Output of a DFT surrogate for materials that may not exist (not simulated directly).

According to ML-r²SCAN+rVV10 with HSE06 band edges, Pna21 ZnGeN2(100) contacted by Fm-3m NiSi2(111) (remark: this method failed a lab check) has an electron barrier of 1.1 eV.